Output of a DFT surrogate for materials that may not exist (not calculations).

rhombohedral KSc4O2N3 [R-3m, rhombohedral] was studied in ML-r2SCAN meta-GGA (remark: without LO-TO splitting), where its highest zone-center phonon equals 679 cm⁻¹.